| Crystal | Symmetry | Case | Theory | Remark | Result |
|---|---|---|---|---|---|
| amorphous Si41Ge35Fe24 oxide | - | - | ML-r²SCAN+rVV10 | a learned potential made the glass | average coordination number of the cations 4.12 |
| rhombohedral Ba$_{3}$Sm$_{4}$O$_{9}$ | R3 | - | ML-r2SCAN | - | k²_max (thickness-shear mode) 0.9 % |
| AgFeAl2Te4 | I-4 | at 300 K | ML-r²SCAN+rVV10 | - | τ$_{median}$ of heat-conducting phonons 53 ps |
| CuPd(110)/Sc$_{2}$Si$_{2}$O$_{7}$(110) (thortveitite structure) stack | - | - | ML-r²SCAN+rVV10 | this method failed a lab check | equilibrium wetting angle θ$_{eq}$ 123 degrees |
| Ac2RuInC | P4/mmm | - | ML-r2SCAN | - | ε$_{1}$ at 633 nm -5.4 |
| cubic Na$_{2}$AgBiBr$_{6}$ | Fm$\bar{3}$m | - | ML-r²SCAN+rVV10 shifted to the HSE06 gap | - | direct-transition absorption coefficient α(589 nm) 0.0 per μm |
| orthorhombic RbCuYF$_{6}$ | Pnma | - | ML-r²SCAN shifted to the HSE06 gap | - | index of refraction at 589 nm 1.45 |
| triclinic C$_{3}$H$_{6}$F$_{3}$O$_{3}$SSe$_{2}$ | P$\bar{1}$ | - | ML-HSE06 | - | predicted E$_{g}$^dir 1.84 eV |